Estimated by a model fitted to DFT

Compound	Theory	Work of separation per unit area [J/m2]
Pd$_2$Ge(11$\bar{2}$1)/Ta$_6$S(001) interface	ML-r2SCAN+rVV10	4.34